Estimates, from a fitted model

Table. ML-estimated volume per atom [Å³/atom].
SrMg2Ga2N4: 12.83
Ba2YbFe3O8: 13.21
Rb7Mn4Cl15: 28.8
tetragonal Ti0.75Si0.25O2 [I41/amd, #141]: 10.98
NaFe2F6: 12.44
Ba2MnC6N6O6: 12.89
K2Cu2Sb2Se5: 26.9
TbAlB14: 8.40
Cr5Cl8 [R3m]: 21.8
Sr2Fe3H13O13: 9.13
ErMoS3Cl: 21.8
MgPdBr6: 28.7
KSr3Be3B3Se9F4: 21.4
Cu2MgPb: 17.05
C10H10Sb4O2Pt: 13.90
tetragonal ZrAl8Cr4 [I4/mmm, #139]: 15.07